According to ML-r2SCAN+rVV10 with HSE06 band edges, Ni at the Te position in diindium tritelluride (In₂Te₃) [I4₁md, No. 109] (remark: further charges may be stable) has a transition level above valence band (+1/0) of 0.38 eV.
According to ML-r2SCAN with HSE06 band edges, N at the O position in La₄Zn₃O₉ [P2₁/c, No. 14] (remark: further charges may be stable) has a transition level above valence band (+1/0) of 1.05 eV.
At the ML-hybrid DFT (HSE06) level, Zn at the Re position in ReMg₂InS₄ [I-42m, No. 121] (remark: further charges may be stable) shows a transition level above valence band (+1/0) of 0.59 eV.
At the ML-DD-RSH-CAM level, La on Ca's site in CaAu2O4 [I41/a] (remark: further charges may be stable) shows a transition level above valence band (+1/0) of 3.53 eV.
At the ML-r2SCAN with HSE06 band edges level, Cr at the Hf position in α-hafnium tungstate (remark: further charges may be stable) shows a transition level above valence band (+1/0) of 1.60 eV.
According to ML-hybrid DFT (HSE06), a P vacancy in IrP₁₀ [P-1, No. 2] (remark: further charges may be stable) has a transition level above valence band (+1/0) of 0.32 eV.
At the ML-hybrid DFT (HSE06) level, F at the O position in cuprous aluminate (CuAlO₂) [P6₃/mmc, No. 194] (remark: further charges may be stable) shows a transition level above valence band (+1/0) of 2.92 eV.
At the ML-r2SCAN with HSE06 band edges level, S at the O position in Lu₆WO₁₂ [R-3, No. 148] (remark: further charges may be stable) shows a transition level above valence band (+1/0) of 1.47 eV.
According to ML-hybrid DFT (HSE06), Cl at the O position in yttrium molybdate (Y₂Mo₃O₁₂) [Pba2, No. 32] (remark: further charges may be stable) has a transition level above valence band (+1/0) of 3.95 eV.
At the ML-r2SCAN with HSE06 band edges level, the O self-interstitial in cesium scandium molybdate (CsScMo₂O₈) [P-3m1, No. 164] (remark: further charges may be stable) shows a transition level above valence band (+1/0) of 1.53 eV.
At the ML-r2SCAN with HSE06 band edges level, Sn at the Mg position in MgCaO₂ [Pmc2₁, No. 26] (remark: further charges may be stable) shows a transition level above valence band (+1/0) of 3.49 eV.
According to ML-hybrid DFT (HSE06), a H interstitial in Mg₂SbN₃ [Cmc2₁, No. 36] (remark: further charges may be stable) has a transition level above valence band (+1/0) of 2.69 eV.
At the ML-hybrid DFT (HSE06) level, the Mg self-interstitial in Mg₅ZnO₆ [C2/m, No. 12] (remark: further charges may be stable) shows a transition level above valence band (+1/0) of 5.08 eV.
At the ML-hybrid DFT (HSE06) level, As on Sn's site in Mg2SnSiP4 [I-4] (remark: further charges may be stable) shows a transition level above valence band (+1/0) of 1.65 eV.
According to ML-r2SCAN with HSE06 band edges, a vanadium antisite on the Dy site in dysprosium vanadate (DyVO₄) [P2₁/c, No. 14] (remark: further charges may be stable; 4f levels left out) has a transition level above valence band (+1/0) of 2.34 eV.
At the ML-DD-RSH-CAM level, Se on N's site in ThZn4Ga3SbC3N10 [P23] (remark: further charges may be stable) shows a transition level above valence band (+1/0) of 2.03 eV.
At the ML-r2SCAN+rVV10 with HSE06 band edges level, Co at the Al position in chalcopyrite copper aluminum telluride (remark: further charges may be stable) shows a transition level above valence band (+1/0) of 0.04 eV.
At the ML-hybrid DFT (HSE06) level, interstitial Pu in PuF4 [Fdd2] (remark: further charges may be stable) shows a transition level above valence band (+1/0) of 3.89 eV.
According to ML-r2SCAN with HSE06 band edges, the Si self-interstitial in tricalcium disilicate (Ca₃Si₂O₇) [Pnnm, No. 58] (remark: further charges may be stable) has a transition level above valence band (+1/0) of 4.43 eV.
At the ML-hybrid DFT (HSE06) level, Se at the O position in boron arsenate (BAsO₄) [P3₁21, No. 152] (remark: further charges may be stable) shows a transition level above valence band (+1/0) of 1.91 eV.
At the ML-r2SCAN with HSE06 band edges level, Te vacancy in HfTe2 [P21/c] (remark: further charges may be stable) shows a transition level above valence band (+1/0) of 0.42 eV.
At the ML-hybrid DFT (HSE06) level, Ca on Ba's site in RbBaPO4 [Pnma] (remark: further charges may be stable) shows a transition level above valence band (+1/0) of 0.82 eV.
At the ML-hybrid DFT (HSE06) level, interstitial Au in CuAuGa2O4 [P-6m2] (remark: further charges may be stable) shows a transition level above valence band (+1/0) of 1.29 eV.
According to ML-hybrid DFT (HSE06), O on F's site in RbMgF3 [P63/mmc] (remark: further charges may be stable) has a transition level above valence band (+1/0) of 1.62 eV.
According to ML-hybrid DFT (HSE06), F at the S position in zirconium trisulfide (ZrS₃) [Cmcm, No. 63] (remark: further charges may be stable) has a transition level above valence band (+1/0) of 1.68 eV.
According to ML-hybrid DFT (HSE06), Ga on Ag's site in Ag2GaAlO4 [P-3m1] (remark: further charges may be stable) has a transition level above valence band (+1/0) of 1.22 eV.
According to ML-hybrid DFT (HSE06), La at the K position in K₂AgSb [Cmcm, No. 63] (remark: further charges may be stable) has a transition level above valence band (+1/0) of 1.52 eV.
At the ML-r2SCAN+rVV10 with HSE06 band edges level, Cl at the S position in Sc₂GeS₄ [C2/m, No. 12] (remark: further charges may be stable) shows a transition level above valence band (+1/0) of 1.52 eV.
At the ML-hybrid DFT (HSE06) level, the F self-interstitial in BaPo₂F₁₀ [C2/c, No. 15] (remark: further charges may be stable) shows a transition level above valence band (+1/0) of 1.48 eV.
At the ML-r2SCAN+rVV10 with HSE06 band edges level, Ti at the Ca position in tetracalcium trialuminate (Ca₄Al₆O₁₃) [I-43m, No. 217] (remark: further charges may be stable) shows a transition level above valence band (+1/0) of 4.89 eV.
According to ML-hybrid DFT (HSE06), Co at the Ti position in PTO (PbTiO₃) [I4/m, No. 87] (remark: further charges may be stable) has a transition level above valence band (+1/0) of 0.12 eV.
According to ML-r2SCAN with HSE06 band edges, W on Ta's site in Zn2TaN3 [Cmc21] (remark: further charges may be stable) has a transition level above valence band (+1/0) of 2.77 eV.